Gd9H14Sb2O6 (space group P21) | ML-r2SCAN+rVV10 | predicted direct band gap 0.50 eV
VW2O8 (space group P4) | ML-HSEsol | predicted direct band gap 2.69 eV
Li2Ca4TiTcO6F6 (space group I4/mmm) | ML-DFT-HSE06 | predicted direct band gap 2.98 eV
Sr4Ti5Zn6O20 (space group C2/m) | ML-DFT-r2SCAN | predicted direct band gap 2.70 eV